A fitted model's guesses:

[ML-r²SCAN with spin–orbit coupling] C2H8N2S2Zn2 (Pbca, No. 61): r2SCAN band gap with spin-orbit coupling = 3.8 eV
[ML-r²SCAN+rVV10] AuY8Sb3Te4 (R-3m, No. 166): E_coh with spin-orbit coupling = 4.9 eV per atom
[ML-DFT-r2SCAN] PbAgP3O9 (P-1, No. 2): α_h = 13
[ML-r²SCAN+rVV10 with HSE06 band edges] MoO3(100)/Xe(111) interface: CBO (MoO3 relative to Xe) = -4.7 eV
[ML-r²SCAN with HSE06 band edges] half-Heusler AlLiGe, Ga dopant on a Ge site (Ga_Ge), in the growth that favours it most (remark: further charges may be stable): formation energy (charge +1, Fermi level at VBM) = 1.2 eV
[ML-DFT-r2SCAN] Ga3IrNi2 (P4/mmm, No. 123): formation energy with SOC = -0.4 eV per atom
[ML-HSE06 with spin–orbit coupling] junction between GaP0.75Sb0.25 and In0.3125Al0.6875As grown on GaSb(001): estimated band gap E_g of GaP0.75Sb0.25 = 0.36 eV
[ML-DFT-r2SCAN] PdLi2TeO6 (P-31c, No. 163): m_n* parallel to the (001) plane = 3 m_e
[ML-r²SCAN+rVV10] LiCsSiAs2 (C2/m, No. 12): valence band DOS mass = 1.9 m_e
[ML-DD-RSH-CAM] Cd4Te3S (Pmm2), Li on Cd's site (remark: further charges may be stable): trap depth E_c − E_t (0/1-) = 1.4 eV
[ML-DFT-r2SCAN] LaNbZn6Sb6O26 (Imma): intensity of the strongest infrared line = 3651 km/mol
[ML-DFT-r2SCAN] Np6Li2Se3O7 (P-3m1, No. 164): basal-plane hole effective mass = 7 m_e
[ML-r²SCAN+U] InScO3 (Pnma), (302) surface, from the bulk band edges: conduction band minimum below the vacuum level = 3.2 eV
[ML-DFT-r2SCAN] Ga3ZnAu4Ba2 (P-4m2, No. 115): C33 = 83 GPa
[ML-DFT-r2SCAN] Au2PtPd5Sn5La (P4mm, No. 99): lowest of the three principal unscreened plasma energies = 3.5 eV
[ML-DFT-r2SCAN] CdGeBi2 (I-42d, No. 122): unscreened Drude ħω_p = 1.4 eV